Values estimated by a neural network (not first-principles results).

| compound | functional | remark | formation energy relative to the pure elements [eV per atom] |
|---|---|---|---|
| a-Sb0.77Te0.1S0.13 | ML-r²SCAN+rVV10 | a learned potential made the glass | 0.0 |
| a-Ta0.45Hf0.28La0.24Al0.03O2.09 | ML-r²SCAN+rVV10 | a learned potential made the glass | -3.4 |
| a-Si0.28C0.43N0.23O0.06 (mass density 2.655 g cm⁻³) | ML-r²SCAN+rVV10 | a learned potential made the glass | -0.4 |
| a-Ga0.46Sn0.39Al0.15O1.695 | ML-r²SCAN+rVV10 | a learned potential made the glass | -2.0 |
| a-Ti0.41Al0.3Hf0.2Zr0.09O1.85 | ML-r²SCAN+rVV10 | a learned potential made the glass | -3.4 |
| amorphous Zr0.53Ta0.3W0.09Cu0.08 alloy | ML-r2SCAN | a learned potential made the glass | 0.2 |
| a-Zr0.79Al0.14Ti0.07O1.93 | ML-r²SCAN+rVV10 | a learned potential made the glass | -3.6 |
| a-Si0.57Ti0.32B0.11O1.945 | ML-r²SCAN+rVV10 | a learned potential made the glass | -3.0 |
| a-Ge0.32As0.37Te0.31 | ML-r²SCAN+rVV10 | a learned potential made the glass | 0.1 |
| a-Ga0.06As0.16Se0.78 | ML-r²SCAN+rVV10 | a learned potential made the glass | 0.0 |
| a-Al0.46Ta0.34Si0.2O1.94 | ML-r²SCAN+rVV10 | a learned potential made the glass | -3.1 |
| amorphous Te59Ca34Ta7 oxide | ML-r²SCAN+rVV10 | a learned potential made the glass | -1.9 |
| a-Zr0.6Pd0.21N0.19 | ML-r2SCAN | a learned potential made the glass | -0.9 |
| a-Ti0.79N0.21 (mass density 2.821 g cm⁻³) | ML-r²SCAN+rVV10 | a learned potential made the glass | -0.5 |
| amorphous Co0.6Fe0.31Zr0.09 alloy | ML-r2SCAN | a learned potential made the glass | 0.0 |
| a-C0.52N0.36Si0.12 (mass density 3.079 g cm⁻³) | ML-r²SCAN+rVV10 | a learned potential made the glass | -0.1 |
| amorphous Si71Mg26B3 oxynitride with 18% N | ML-r²SCAN+rVV10 | a learned potential made the glass | -2.6 |
| a-Hf0.69Mg0.24La0.07O1.725 | ML-r²SCAN+rVV10 | a learned potential made the glass | -3.6 |
| a-SiHfZrOxNy (Si:Hf:Zr = 43:37:20, O:N = 94:6) | ML-r²SCAN+rVV10 | a learned potential made the glass | -3.2 |
| a-In0.54Sn0.2Ga0.17Zn0.09O1.555 | ML-r²SCAN+rVV10 | a learned potential made the glass | -1.8 |
| a-Hf0.5La0.3Y0.2O1.75 | ML-r²SCAN+rVV10 | a learned potential made the glass | -3.8 |
| amorphous Hf71B29 oxynitride with 72% N | ML-r²SCAN+rVV10 | a learned potential made the glass | -2.0 |
| amorphous Ta62S31Te7 oxide | ML-r²SCAN+rVV10 | a learned potential made the glass | -2.5 |
| a-Y0.56Ti0.44O1.72 | ML-r²SCAN+rVV10 | a learned potential made the glass | -3.7 |
| a-Ti0.35Se0.19S0.46 | ML-r²SCAN+rVV10 | a learned potential made the glass | -1.3 |
| a-Zr0.33Zn0.32In0.19W0.16O1.745 | ML-r²SCAN+rVV10 | a learned potential made the glass | -2.5 |
| a-Zr0.85Al0.15O1.925 | ML-r²SCAN+rVV10 | a learned potential made the glass | -3.6 |
| amorphous Mo89Si11 oxynitride with 50% N | ML-r²SCAN+rVV10 | a learned potential made the glass | -1.5 |
| amorphous Mg36Ta34Sc30 oxide | ML-r²SCAN+rVV10 | a learned potential made the glass | -3.3 |
| a-Ge0.29Te0.18Se0.53 | ML-r²SCAN+rVV10 | a learned potential made the glass | -0.1 |
| a-Si0.46Al0.45Y0.09O1.73 | ML-r²SCAN+rVV10 | a learned potential made the glass | -3.1 |
| a-Ti0.43Ta0.39Sr0.18O2.015 | ML-r²SCAN+rVV10 | a learned potential made the glass | -3.2 |